About these data: all values are estimated by a machine-learned model of the named method and are neither calculated nor measured. Some random noise has been added.

For an interstitial sulfur atom at the SiGe(110) face beneath a layer of Zr2Si (remark: an idealized interface), we find the surrogate r2SCAN bulk-to-interface segregation energy to be about -2.9 eV.
Using surrogate r2SCAN, we find that the minimum segregation energy (interface minus semiconductor interior, at the most favourable site) for an interface between La (fcc) and Si(110) containing the Ge_Si substitutional defect (remark: an idealized interface) is about -0.5 eV.
Based on surrogate r2SCAN, the interfacial segregation energy for the chlorine interstitial in the interfacial region of RhSi (FeSi type)/SiGe(100) (remark: an idealized interface) is estimated at -2.3 eV.
The interfacial segregation energy for indium substituting for Si at the boundary between Si(111) and a film of Mo3P (remark: an idealized interface), according to surrogate r2SCAN, is about -1.1 eV.
For the H_i defect sitting between the Tl film and the SiGe(100) surface (remark: an idealized interface), surrogate r2SCAN gives the dopant segregation energy (best interface site relative to the semiconductor interior, negative if the interface is preferred) as -0.8 eV.
Here the interfacial segregation energy for a single cobalt interstitial at the plane of contact between Gd and Si(100) (remark: an idealized interface) is given by surrogate r2SCAN as -3.2 eV.
Within surrogate r2SCAN, the segregation energy (negative when the best interface site is more stable than a site inside the semiconductor) for an interstitial zirconium atom at the boundary between Si(110) and a film of Er (remark: an idealized interface) comes to -2.3 eV.
This section concerns a single nitrogen interstitial at the Si(100) face beneath a layer of ScGe (remark: an idealized interface), whose bulk-to-interface segregation energy in surrogate r2SCAN is -2.7 eV.
For the aluminum-on-Si substitution at the interface of Si(100) with an overlayer of amorphous Al2Hf2O7 (remark: an idealized interface; a learned potential made the glass), we find the surrogate r2SCAN interface segregation energy to be -1.3 eV.
The segregation energy per dopant atom for magnesium occupying one Ge site sitting between the OsB2 (relaxed from COD 1510804) film and the Ge(100) surface (remark: an idealized interface), according to surrogate r2SCAN, is -2.4 eV.
Result for substitutional indium at the interface that SiGe(110) forms with Ca (fcc) (remark: an idealized interface), surrogate r2SCAN level, interface segregation energy (lowest-energy interface site minus semiconductor bulk site): -0.41 eV.
If you need the energy of segregation (dopant at the optimal interface site minus dopant in the semiconductor) for the Ge_Si substitutional defect at the La (fcc)/Si(110) interface (remark: an idealized interface), surrogate r2SCAN gives about -0.3 eV.
The dopant segregation energy (best interface site relative to the semiconductor interior, negative if the interface is preferred) obtained with surrogate r2SCAN for an extra cobalt atom between lattice sites where BaSi meets Si(100) (remark: an idealized interface) is -0.8 eV.
Within the surrogate r2SCAN approximation, the segregation energy (minimum dopant energy over interface sites minus its energy within the semiconductor) for interstitial aluminum at the interface of Ge(100) with an overlayer of GdSi2 (remark: an idealized interface) takes the value about -2.63 eV.
For magnesium on a host lattice site at the interface between WGe2 (MoSi2 type) and Si(100) (remark: an idealized interface), surrogate r2SCAN gives the interfacial dopant segregation energy as -3.1 eV.
